A fitted model's guesses for possibly hypothetical materials

[ML-r2SCAN meta-GGA] orthorhombic Ag3 Pd2 (space group Cmcm, #63): ħω_p = 5.95 eV